Estimates for ideal, clean interfaces

We ran surrogate r2SCAN+rVV10 on a film of orthorhombic TcP3 (100) on cubic LiCl (100) and found that its work of separation is 0.23 J m-2.
We ran surrogate r2SCAN+rVV10 on P4/nmm LaOCl(001) on R-3m CuCrO2(1-102) and found that its work of separation is 0.56 J m-2.
When I4/mcm Nb5Si3(101) on P4/mmm NbIr(101) is calculated with surrogate r2SCAN+rVV10, the work of separation is 4.55 J m-2.
When I4/mmm NbPd3(112) on Pnma PdGe(011) is calculated with surrogate r2SCAN+rVV10, the work of separation is 2.78 J m-2.
When a film of hexagonal Ru (10-10) on hexagonal ZrNi3 (10-11) is calculated with surrogate r2SCAN+rVV10, the work of separation is 5.13 J m-2.
When I4/mcm Fe2B(211) on Fm-3m ScSb(100) is calculated with surrogate r2SCAN+rVV10, the work of separation is 2.04 J m-2.
When Ce (111) bonded to β-gallia-type Al2O3 (100) is calculated with surrogate r2SCAN+rVV10 (remark: this method failed a lab check: a work of adhesion's change between two substrates), the work of separation is 1.03 J m-2.
When a film of tetragonal AcOBr (001) on cubic FeSi (100) is calculated with surrogate r2SCAN+rVV10, the work of separation is 0.91 J m-2.